| formula | symmetry | method | static permittivity |
|---|---|---|---|
| Ra$_{4}$AlSbO$_{8}$ | Cmmm | ML-r²SCAN | 18.9 |